# Surrogate-model predictions for materials that may not exist

ML-r2SCAN+rVV10 gives CsAuPTeS2 (space group C2/m) a mean electron effective mass of 0.4 m_e.
ML-r2SCAN+rVV10 predicts that monoclinic Ag2NaZn2H5C4O14 (space group P21/c, No. 14) has a mean electron effective mass of 0.7 m_e.
ML-r2SCAN+rVV10 gives monoclinic RbOH·3H2O (space group P21/c, No. 14) a mean electron effective mass of 0.5 m_e.
ML-r2SCAN meta-GGA gives trigonal LuReTeO6 (space group P312, No. 149) a mean electron effective mass of 2.1 m_e.
ML-r2SCAN meta-GGA predicts that orthorhombic Na4ZnN3H3 (space group Imm2, No. 44) has a mean electron effective mass of 0.4 m_e.
ML-r2SCAN meta-GGA gives tetragonal SrLaAlTiO6 (space group P4mm, No. 99) a mean electron effective mass of 1.1 m_e.
ML-r2SCAN meta-GGA predicts that NaZn(SO4)F (space group C2/c) has a mean electron effective mass of 0.5 m_e.
ML-r2SCAN meta-GGA predicts that cubic potassium magnesium beryllium fluoride (K2Mg2Be3F12) (space group P213, No. 198) has a mean electron effective mass of 0.6 m_e.
ML-r2SCAN meta-GGA predicts that orthorhombic platinum hafnium oxide (PtHfO4) (space group Cmmm, No. 65) has a mean electron effective mass of 0.6 m_e.
ML-r2SCAN meta-GGA predicts that triclinic Cs4B9S9 (space group P-1, No. 2) has a mean electron effective mass of 2.1 m_e.
ML-r2SCAN+rVV10 predicts that triclinic C18H12N2O4Zn (space group P-1, No. 2) has a mean electron effective mass of 8 m_e.
ML-r2SCAN+rVV10 gives monoclinic In7Sn2Bi7Te22S (space group P21/m, No. 11) a mean electron effective mass of 0.4 m_e.
ML-r2SCAN meta-GGA gives trigonal rubidium hexafluorostannate (space group P-3m1, No. 164) a mean electron effective mass of 0.7 m_e.
ML-r2SCAN+rVV10 predicts that monoclinic Se5H4N2S5Pb (space group P21/c, No. 14) has a mean electron effective mass of 1.0 m_e.
ML-r2SCAN meta-GGA predicts that triclinic calcium molybdenum carbide (Ca5Mo2C7) (space group P-1, No. 2) has a mean electron effective mass of 1.2 m_e.
ML-r2SCAN meta-GGA predicts that orthorhombic yttrium lithium selenide (YLiSe2) (space group P212121, No. 19) has a mean electron effective mass of 0.7 m_e.